However they are worded, all statements below give machine-learned estimates of the named method's results, not calculations or measurements. Some random noise has been added.

As for Si on a host lattice site at the plane of contact between Eu and Ge(001) (remark: an idealized interface), the segregation energy (best interface site versus semiconductor bulk, negative values favour pile-up) with estimated DFT (r2SCAN) comes out at 0.2 eV.
Property: pair binding energy (neutral defects, > 0 is attractive); system: the S–Cr complex (S_O–Cr_Ge) in tetragonal germanium oxide; estimated hybrid DFT (HSE06) value: 1.18 eV.
The total binding energy (fully separated minus clustered, neutral charge states throughout) obtained with estimated hybrid DFT (HSE06) for the BiSi2V cluster in α-Ge is about 2.0 eV.
Modelling Sn(100) on OsB2(210) (ruthenium diboride structure) with 2.5e14 atoms/cm² of Cl where the two meet (remark: not checked against measurements) with estimated DFT (r2SCAN), one finds that the interfacial work of separation is 0.9 J/m^2.
The estimated r2SCAN+rVV10 functional places the work of separation after relaxation for Al3Sc(111)/Zr-terminated ZrB2(0001) (aluminium diboride structure) with B at 6.2 atoms per nm² between film and substrate (remark: this method has passed no lab check, and failed one on pairs that react) at about 3.5 J/m^2.
